Estimated by a model fitted to DFT

B on the Hf site next to C replacing an O atom in polar orthorhombic HfO2 was studied in ML-estimated HSE06 (remark: shallow levels aren't counted), where its +1/0 charge-state transition energy above the VBM equals 3.71 eV.

Within ML-predicted HSE06, the 1NN complex of C at a site normally held by O with F substituting for O in theta-Al2O3 [C2/m] (remark: shallow levels aren't counted) is found to have a E(+5/+4) − E_VBM of 0.87 eV.

Interstitial Ni in the first coordination shell of Li occupying one La site in A-type La2O3 was studied in surrogate HSE06 (remark: shallow levels aren't counted), where its 0/-1 level relative to the VBM equals 2.64 eV.

Within ML-HSE06, Ge on Mg's site next to Hf on Mg's site in rock-salt MgO (remark: shallow levels aren't counted) is found to have a (+4/+2) level measured from the valence band maximum of 3.29 eV.

Ta replacing a Zr atom next to substitutional Zn on the Zr sublattice in monoclinic ZrO2 [P21/c] was studied in ML-HSE06 (remark: shallow levels aren't counted), where its ε(0/-1) referenced to the valence band edge equals 1.03 eV.

Within surrogate HSE06, one In atom in place of a host Si atom adjacent to the O_N substitutional defect in Si2N2O [Cmc21] (remark: shallow levels aren't counted) is found to have a ε(+1/0) referenced to the valence band edge of 0.12 eV.

Within ML-estimated HSE06, the P_O-W_Ge complex in quartz-type GeO2 (remark: shallow levels aren't counted) is found to have a +2/+1 charge-state transition energy above the VBM of 1.51 eV.

Sr occupying one Ga site in the first coordination shell of substitutional Be on the Ga site in beta-Ga2O3 [C2/m] was studied in surrogate HSE06 (remark: shallow levels aren't counted), where its -1/-2 level relative to the VBM equals 1.91 eV.

Substitutional Na on the Al sublattice next to Te in place of one As atom in zinc-blende AlAs was studied in surrogate HSE06 (remark: shallow levels aren't counted), where its (+1/0) level measured from the valence band maximum equals 0.2 eV.

A nearest-neighbor pair of substitutional N on the S sublattice and a Ca_Mo substitution in bulk 2H-MoS2 was studied in ML-HSE06 (remark: shallow levels aren't counted), where its E(0/-1) − E_VBM equals 0.25 eV.

Sc substituting for Ce with Ca substituting for Ce as its nearest neighbour in ceria (CeO2) was studied in ML-predicted HSE06 (remark: shallow levels aren't counted), where its position of the -1/-3 level above the VBM equals 1.33 eV.

B at a Si site next to substitutional Sc on the Si sublattice in α-quartz SiO2 was studied in ML-predicted HSE06 (remark: shallow levels aren't counted), where its location of ε(-1/-2) above the valence band edge equals 3.65 eV.

A complex of nitrogen in place of one silicon atom and phosphorus substituting for nitrogen in beta-Si3N4 [P63/m] was studied in ML-predicted HSE06 (remark: shallow levels aren't counted), where its transition level above valence band (+3/+2) equals 0.54 eV.

Mo on W's site next to Si on W's site in bulk 2H-WS2 was studied in estimated HSE06 (remark: shallow levels aren't counted), where its -1/-2 thermodynamic level (from VBM) equals 0.79 eV.

Within ML-predicted HSE06, one B atom in place of a host In atom in the first coordination shell of the F_i defect in bixbyite In2O3 (remark: shallow levels aren't counted) is found to have a thermodynamic 0/-1 level above the valence band of 1.5 eV.

Al on Si's site next to N on Si's site in 4H-SiC was studied in surrogate HSE06 (remark: shallow levels aren't counted), where its transition level above valence band (-1/-2) equals 2.96 eV.

Within ML-HSE06, a nearest-neighbor pair of a Ni interstitial and an O vacancy in wurtzite ZnO (remark: shallow levels aren't counted) is found to have a +4/+3 thermodynamic level (from VBM) of 0.1 eV.

Within ML-HSE06, the complex formed by a Ca substitutional on B and the vanadium interstitial in cubic boron arsenide (remark: shallow levels aren't counted) is found to have a (+/0) donor level above the valence band of 0.23 eV.

The nearest-neighbour pair of the Te-on-Si substitution and the Na_i defect in diamond cubic Si [Fd-3m] was studied in surrogate HSE06 (remark: shallow levels aren't counted), where its (+2/+1) level measured from the valence band maximum equals 0.36 eV.

Substitutional Y on the Zr site as a nearest neighbour of W occupying one Zr site in HfZrO4 [Pc] (an ordered alloy) was studied in ML-HSE06 (remark: shallow levels aren't counted), where its ε(+1/0) above the valence band maximum equals 3.29 eV.

Within estimated HSE06, C on B's site next to In on B's site in cubic BN (remark: shallow levels aren't counted) is found to have an energy of the +1/-1 transition above the valence band top of 4.83 eV.

Interstitial Ge next to interstitial Ge in germanium was studied in estimated HSE06 (remark: shallow levels aren't counted), where its ε(+2/0) − E_V equals 0.22 eV.

A complex of Ti-site Zn and the vanadium interstitial in rutile (TiO2) was studied in ML-HSE06 hybrid DFT (remark: shallow levels aren't counted), where its ε(0/+) − Ev equals 2.13 eV.

An Y atom occupying a Ca site paired with Zn substituting for Ca in CaF2 [Fm-3m] was studied in ML-HSE06 (remark: shallow levels aren't counted), where its transition level above valence band (+2/+1) equals 0.86 eV.